Machine-learning estimates, not calculations

crystal & symmetry & system & functional & result \\
\hline
ZnO & P63mc & Fe migration by the vacancy mechanism, wurtzite, on Zn's site, paired with a vacancy of Zn, charge -1 & surrogate r2SCAN & long-range migration barrier 1.12 eV \\
GaN & - & interstitial Fe atoms, q = +3, wurtzite & surrogate r2SCAN & kinetic barrier to long-range diffusion 1.51 eV \\